Predictions of a model fitted to DFT for materials that may not exist.

## a-La0.76Mg0.24O0.487N0.595
ML-DFT-r2SCAN results
remark: a learned potential made the glass
static dielectric constant: 27.2

## amorphous Nb44Hf35Ta16Ti5 oxide
ML-DFT-r2SCAN results
remark: a learned potential made the glass
static dielectric constant: 19.9

## amorphous Fe88Zr12 oxide
ML-DFT-r2SCAN results
remark: a learned potential made the glass
static dielectric constant: 16.8

## amorphous Si63Ge20B17 oxide
ML-DFT-r2SCAN results
remark: a learned potential made the glass
static dielectric constant: 4.05

## amorphous 42P2O5-36Al2O3-22Sc2O3 (mol%)
ML-DFT-r2SCAN results
remark: a learned potential made the glass
static dielectric constant: 7.25

## amorphous La84Lu16 oxide
ML-DFT-r2SCAN results
remark: a learned potential made the glass
static dielectric constant: 24.7

## a-Si31H36Cu33 (ρ = 1.903 g/cm³)
ML-DFT-r2SCAN results
remark: a learned potential made the glass
static dielectric constant: 11.9

## amorphous Ti60Al40 oxynitride with 40% N
ML-DFT-r2SCAN results
remark: a learned potential made the glass
static dielectric constant: 22.9

## amorphous Fe62B25Ca13 oxynitride with 32% N
ML-DFT-r2SCAN results
remark: a learned potential made the glass
static dielectric constant: 12.9

## amorphous 71CaO-20SiO2-9ZrO2 (mol%)
ML-DFT-r2SCAN results
remark: a learned potential made the glass
static dielectric constant: 12.7

## silicon zirconium oxynitride glass (Zr/(Si+Zr) = 0.12, N/(N+O) = 0.52)
ML-DFT-r2SCAN results
remark: a learned potential made the glass
static dielectric constant: 8.0

## amorphous Al51La27W22 oxide
ML-DFT-r2SCAN results
remark: a learned potential made the glass
static dielectric constant: 13.3

## amorphous 45.4Y2O3-39.8Ta2O5-14.8ZrO2 (mol%)
ML-DFT-r2SCAN results
remark: a learned potential made the glass
static dielectric constant: 19.9

## amorphous In39Al25Sn19Si17 oxide
ML-DFT-r2SCAN results
remark: a learned potential made the glass
static dielectric constant: 11.6

## amorphous 65.1P2O5-23.6Al2O3-11.3ZrO2 (mol%)
ML-DFT-r2SCAN results
remark: a learned potential made the glass
static dielectric constant: 5.06

## a-Sc0.76Zr0.24O0.986N0.423
ML-DFT-r2SCAN results
remark: a learned potential made the glass
static dielectric constant: 24.6

## amorphous Sn41Zn30In29 oxide
ML-DFT-r2SCAN results
remark: a learned potential made the glass
static dielectric constant: 15.2

## a-Si0.8Ca0.2O0.586N0.809
ML-DFT-r2SCAN results
remark: a learned potential made the glass
static dielectric constant: 8.8

## a-Si72C24H4 (ρ = 2.420 g/cm³)
ML-DFT-r2SCAN results
remark: a learned potential made the glass
static dielectric constant: 16.7

## amorphous 69.3ZnO-22.2B2O3-8.5Nb2O5 (mol%)
ML-DFT-r2SCAN results
remark: a learned potential made the glass
static dielectric constant: 11.3

## amorphous 57.8Al2O3-25.7B2O3-16.5SrO (mol%)
ML-DFT-r2SCAN results
remark: a learned potential made the glass
static dielectric constant: 7.39

## amorphous Ti50Zr32In18 oxide
ML-DFT-r2SCAN results
remark: a learned potential made the glass
static dielectric constant: 25.0

## a-Si0.77Zr0.17Ta0.06O0.754N0.851
ML-DFT-r2SCAN results
remark: a learned potential made the glass
static dielectric constant: 9.8

## amorphous Sn45In30Hf25 oxide
ML-DFT-r2SCAN results
remark: a learned potential made the glass
static dielectric constant: 16.1